These calculated values have been blurred a little, so none is exact

According to approximate HSE06, Ti at a site normally held by Si next to the P-on-Si substitution in β-Si3N4 in P63/m has an energy released by the reaction P_Si(+1) + Ti_Si(0) → P_Si–Ti_Si(+1) of -0.24 eV.
At the approximate HSE06 level, the -2 state of C_O + V_O complex in α-quartz SiO2 (remark: The r2SCAN search in the smaller supercell gave a path whose top lies 0.4 eV above this path's highest saddle in that same cell; In r2SCAN a form with the empty site further from the guest, or the host further rearranged, lies up to 0.8 eV below the lowest compact form; The r2SCAN search in 72 sites also met a path whose top is at only about 4.2 eV; The lowest form's or the saddle's largest moves, in the smaller cell and then in HSE06, add up to over 0.8 Å, so HSE06's value is less sure) shows a migration barrier (along [0 0 1]) of 4.54 eV.
According to approximate HSE06, O migration by the interstitial mechanism in SiC in P63mc (4H, charge -2) has a rate-limiting migration barrier (within the (0 0 1) plane) of 3.35 eV.
According to approximate HSE06, As on N's site next to Mn on Ga's site in wurtzite GaN in P63mc has a binding energy of the neutral pair of 1.42 eV.
At the approximate HSE06 level, C on Al's site next to La on Al's site in α-Al2O3 (remark: C_Al–La_Al(-3) has rearranged away from the named sites; C_Al–La_Al(-4) has rearranged away from the named sites; the host may rearrange around C_Al–La_Al(-4); C_Al–La_Al(-4) may not be converged) shows a transition level above valence band (-3/-4) of 6.54 eV.
At the approximate HSE06 level, the Ag_Cd-P_Te pair in zinc-blende CdTe (remark: the host may rearrange around Ag_Cd–P_Te(0)) shows a transition level above valence band (+2/0) of -0.13 eV.
According to approximate HSE06, a nearest-neighbor pair of interstitial C and P on the C site in cubic diamond (C) (remark: the host may rearrange around P_C–C_i(-1)) has a binding energy for E_F pinned at mid-gap of 2.09 eV.
According to approximate HSE06, a nearest-neighbor pair of a missing Zr atom and Ti substituting for Zr in monoclinic ZrO2 (remark: some electrons of Ti_Zr–v_Zr(-5) may be the host's own; Ti_Zr–v_Zr(-5) may not be converged; Ti_Zr–v_Zr can rearrange into a lower defect) has a ε(-4/-5) measured down from the conduction band edge of -0.16 eV.
According to approximate hybrid DFT (HSE06), interstitial vanadium diffusion in polar orthorhombic HfO₂ (net charge +5) has a migration barrier E_m in the [0 0 1] direction of 1.97 eV.
According to approximate HSE06, Y on Hf's site next to Y on Hf's site in HfZrO4 in Pc (an ordered alloy) has a Fermi-level-dependent binding energy at the conduction band's bottom of -0.12 eV.
At the approximate HSE06 level, the nearest-neighbour pair of an empty As lattice site and substitutional Zn on the Ga site in zinc-blende GaAs (remark: the host may rearrange around Zn_Ga–v_As(-2); v_As can rearrange into a lower defect) shows a binding energy of the pair in charge state -2 of 0.57 eV.
According to approximate r2SCAN, interstitial Fe atoms in the +2 charge state in β-Ga2O3 (unpaired electrons: 4) has a migration barrier (along [0 1 0]) of 0.81 eV.
At the approximate r2SCAN level, N_Ge bound to a nearest-neighbour Ge vacancy carrying total charge -1 in Ge (diamond-cubic) (remark: At the lowest form or the saddle a carrier is only weakly bound, and spreads over much of the supercell) shows a migration barrier (in all three dimensions) of 2.73 eV.
At the approximate HSE06 level, Zr migration by the interstitial mechanism in InP in F-43m (zinc-blende, charge +4) shows a migration energy (in all three dimensions) of 2.45 eV.
At the approximate HSE06 level, interstitial hydrogen beside a zinc atom occupying a copper site in cuprite (Cu2O) shows a binding energy for E_F pinned at the valence band's top of -0.15 eV.
According to approximate r2SCAN, interstitially diffusing Zn carrying total charge 0 in Y2O3 (bixbyite) (remark: In r2SCAN a form with the displaced host atom further from the guest, or the host further rearranged, lies up to 0.4 eV below the lowest compact form) has a migration barrier (in all three dimensions) of 0.11 eV.
At the approximate HSE06 level, the 1NN complex of the O monovacancy with an empty La lattice site in hexagonal La2O3 shows a binding energy associated with v_La(-3) + v_O(+2) → v_La–v_O(-1) of 1.48 eV.
At the approximate HSE06 level, one C atom in place of a host B atom and C at a site normally held by B on neighbouring sites in cubic BN shows a binding energy (positive if they attract) (C_B(+1) + C_B(+1) → C_B–C_B(+2)) of -0.82 eV.